Estimated by a model fitted to DFT

the titanium diboride (10-12) [P6/mmm]/MnGa(001) [P4/mmm] interface was studied in estimated r²SCAN+rVV10, where its work of separation per unit area equals 4.56 J m⁻².
Within estimated r²SCAN+rVV10, 4H SiC(0001)B on R3m MoS2(0001) is found to have a work of separation per unit area of 0.64 J m⁻².
Within estimated r²SCAN+rVV10, the Pd4Se(001) [P-42_1c]/HgIn(10-14) [R-3m] interface is found to have a work of separation per unit area of 3.04 J m⁻².
Within estimated r²SCAN+rVV10, hafnium disilicide (101) (C49 structure) with a barium(110) overlayer (remark: this method has passed no lab check, and failed one on pairs that react) is found to have an interface separation energy of 1.79 J m⁻².
Within estimated r²SCAN+rVV10, Cc Cu2GeSe3(010) on Pnma YScO3(100) is found to have a work of separation per unit area of 1.16 J m⁻².
the SmRh(110) [Pm-3m]/Ti3AlN(110) [Pm-3m] interface was studied in estimated r²SCAN+rVV10, where its work of separation per unit area equals 3.44 J m⁻².
the antimony telluride (0001) [R-3m]/indium germanate (010) [C2/m] interface was studied in estimated r²SCAN+rVV10, where its work of separation per unit area equals 0.47 J m⁻².
Within estimated r²SCAN+rVV10, P63mc AlN(10-10) on Cmce KO(110) is found to have a work of separation per unit area of 1.66 J m⁻².